Estimated by a model fitted to DFT

Ti2AlC(0001) grown on BaNb7O9(001) by surrogate r2SCAN+rVV10 -> work of separation 2.48 J m⁻²
Ag3Sn(100) grown on LiO(0001) by surrogate r2SCAN+rVV10 (remark: this method failed a lab check: work of separation) -> work of separation 0.79 J m⁻²
W(110) on LiAlO2(100) (γ-LiAlO2 structure) by surrogate r2SCAN+rVV10 (remark: this method failed a lab check: a work of adhesion's change between two substrates) -> work of separation 1.15 J m⁻²
Lu(10-10) grown on Ir(100) by surrogate r2SCAN+rVV10 -> work of separation 5.88 J m⁻²
Y(0001)/α-MoB-structured MoB(110) interface by surrogate r2SCAN+rVV10 (remark: this method has passed no lab check, and failed one on pairs that react) -> work of separation 3.45 J m⁻²
YNiSb(100) grown on CuInTe2(001) by surrogate r2SCAN+rVV10 -> work of separation 1.66 J m⁻²
PdSi(011) grown on Cr3C(010) by surrogate r2SCAN+rVV10 -> work of separation 4.49 J m⁻²
CoSn(0001) grown on PbSe(100) by surrogate r2SCAN+rVV10 (remark: this method failed a lab check: work of separation) -> work of separation 1.68 J m⁻²
Tl(0001)/MnP-structured NiGe(111) interface by surrogate r2SCAN+rVV10 (remark: this method has passed no lab check, and failed one on pairs that react) -> work of separation 1.19 J m⁻²
ScGe(010) grown on TbAs(100) by surrogate r2SCAN+rVV10 -> work of separation 1.27 J m⁻²
Pd2Si(0001) grown on Na2O(111) by surrogate r2SCAN+rVV10 (remark: this method failed a lab check: work of separation) -> work of separation 1.11 J m⁻²
K(100) grown on Fe3O4(100) by surrogate r2SCAN+rVV10 -> work of separation 1.12 J m⁻²
ZrB12(111) grown on RbN3(001) by surrogate r2SCAN+rVV10 (remark: this method failed a lab check: work of separation) -> work of separation 1.6 J m⁻²
P-62m SrAs(10-10) on P63/mmc LaSeF(10-10) by surrogate r2SCAN+rVV10 -> work of separation 1.06 J m⁻²
Pm-3m BaZrO3(100) on P-3m1 SrMg2Sb2(0001) by surrogate r2SCAN+rVV10 -> work of separation 1.29 J m⁻²
NbPd3(101) grown on TiSi2(021) (Cmcm) by surrogate r2SCAN+rVV10 -> work of separation 4.13 J m⁻²
DyH2(111) grown on CaPtO3(010) by surrogate r2SCAN+rVV10 (remark: this method failed a lab check: work of separation) -> work of separation 4.17 J m⁻²
SrPd5(10-10) grown on AlB2(0001) by surrogate r2SCAN+rVV10 -> work of separation 4.53 J m⁻²
Be(0001)/TaN(11−20) (ε-TaN type) interface by surrogate r2SCAN+rVV10 (remark: this method has passed no lab check, and failed one on pairs that react) -> work of separation 1.95 J m⁻²
SiC(111)B (F-43m) grown on SrAl4O7(110) by surrogate r2SCAN+rVV10 -> work of separation 2.45 J m⁻²
P63/mmc Co(10-10) on Fd-3m MgIn2S4(100) by surrogate r2SCAN+rVV10 (remark: this method failed a lab check: work of separation) -> work of separation 1.67 J m⁻²
PdSb2(111) grown on ScB2(10-11) by surrogate r2SCAN+rVV10 -> work of separation 2.48 J m⁻²
TmIn3(100) grown on TbMg(110) by surrogate r2SCAN+rVV10 -> work of separation 1.99 J m⁻²
Pd3Sn(110) grown on Al(111) by surrogate r2SCAN+rVV10 -> work of separation 3.58 J m⁻²